Estimated by a model fitted to DFT

Calculations on Pnma PtSi(100) on P63/mmc Ti2AlC(0001) with surrogate r2SCAN+rVV10 yield an ideal work of separation of 4.4 J/m².

With surrogate r2SCAN+rVV10, we obtain for F-43m BP(110) on P213 RuSi(100) an ideal work of separation of 2.5 J/m².

Calculations on the BaZrN2 (001) [P4/nmm]/GaO2H (100) [Pnma] interface with surrogate r2SCAN+rVV10 yield an ideal work of separation of 0.7 J/m².

With surrogate r2SCAN+rVV10, we obtain for the TaSb2 (001) [C2/m]/Mo5Si3 (100) [I4/mcm] interface an ideal work of separation of 3.7 J/m².

Calculations on the BaNbO3 (100) [Pm-3m]/Cu3Au (100) [Pm-3m] interface with surrogate r2SCAN+rVV10 yield an ideal work of separation of 1.8 J/m².

Calculations on the TiC (100) [Fm-3m]/YPt2 (100) [Fd-3m] interface with surrogate r2SCAN+rVV10 yield an ideal work of separation of 2.3 J/m².

With surrogate r2SCAN+rVV10, we obtain for the CsAu (110) [Pm-3m]/PbTiO3 (100) [P4mm] interface an ideal work of separation of 0.7 J/m².

With surrogate r2SCAN+rVV10, we obtain for the Ti3InN (110) [Pm-3m]/Co2MnGa (100) [Fm-3m] interface an ideal work of separation of 4.7 J/m².

With surrogate r2SCAN+rVV10, we obtain for the TiAl (110) [P4/mmm]/NbRu (101) [P4/mmm] interface an ideal work of separation of 4 J/m².

With surrogate r2SCAN+rVV10, we obtain for the Ag (110) [Fm-3m]/ScNiBi (100) [F-43m] interface (remark: this method failed a lab check: work of separation) an ideal work of separation of 1.7 J/m².

Calculations on the PtCoO2 (0001) [R-3m]/GaSe (0001) [P63/mmc] interface with surrogate r2SCAN+rVV10 (remark: this method failed a lab check: work of separation) yield an ideal work of separation of 2.1 J/m².

With surrogate r2SCAN+rVV10, we obtain for the TaRu (101) [P4/mmm]/Ru (10-10) [P63/mmc] interface an ideal work of separation of 5.7 J/m².